Surrogate-model predictions

## C (111) [Fd-3m] on a BN (111)B [F-43m] substrate
surrogate r²SCAN+rVV10 results
work of separation: 4.7 J/m2

## BaAg2 (011) [Imma] on a TiSi (210) [Pnma] substrate
surrogate r²SCAN+rVV10 results
work of separation: 1.4 J/m2